About these data: all values are estimated by a machine-learned model of the named method and are neither calculated nor measured. Some random noise has been added.

System: interstitial H trapped by a vacancy with one N on neighbouring lattice sites in diamond-cubic germanium (remark: all defects neutral); functional: estimated HSE06 hybrid DFT; stepwise interstitial binding energy: 2.3 eV.
Entry for the Pd-Co pair (Pd$_{\mathrm{Ge}}$–Co$_{\mathrm{i}}$) in zinc blende Si$_{0.5}$Ge$_{0.5}$ (ordered alloy phase): estimated HSE06 hybrid DFT binding energy (positive if they attract) (between neutral defects) = 1.5 eV.
Question: For a film of TiAl (101) on anti-rutile-structured Ti2N (101) with H at 6.2 atoms per nm² at the interface (remark: not checked against measurements), what is the work of separation after relaxation in estimated r2SCAN meta-GGA? Answer: 2.3 J/m^2.
Estimated r2SCAN meta-GGA | the Pt (111)/O-terminated delafossite-structured PtCoO2 (0001) stack with Cr at a coverage of 0.29 ML between the layers (remark: not checked against measurements) | relaxed separation work (lower of the values for leaving the impurity on the film or on the substrate) | 1.28 J/m^2
Going by estimated HSE06 hybrid DFT, the binding energy (positive if they attract) (between neutral defects) for the Sr_{Sn}–V_{O} pair in rutile SnO2 (P4_2/mnm, No. 136) should be about 4.4 eV.
Estimated r²SCAN+rVV10 puts the relaxed work of adhesion for Tl (0001) bonded to ruthenium diboride-structured OsB2 (110) with 3/4 ML of Cl in between (remark: this method has passed no lab check, and failed one on pairs that react) at 0.4 J/m^2.
For an interstitial copper atom complexed with iron substituting for boron in h-boron nitride (P6_3/mmc, No. 194), estimated HSE06 hybrid DFT gives the binding energy for neutral pair from neutral constituents (energy released on pairing) as about 2.4 eV.
The estimated HSE06 hybrid DFT value of the binding energy (positive if they attract) (between neutral defects) for Zn on Ge's site next to interstitial Zr in zinc-blende SiGe (F-43m, an ordered alloy) is 2.0 eV.
Estimated r2SCAN meta-GGA puts the bulk-to-interface segregation energy for an interstitial vanadium atom at the interface of Si (111) with an overlayer of Ir (fcc) (remark: an idealized interface) at about -1.51 eV.
Within the estimated r2SCAN meta-GGA approximation, the dopant segregation energy (best interface site relative to the semiconductor interior, negative if the interface is preferred) for the a-Al2O3/Si3Ge (001) interface with a substitutional Ga atom (remark: an idealized interface; a learned potential made the glass) takes the value 0.4 eV.
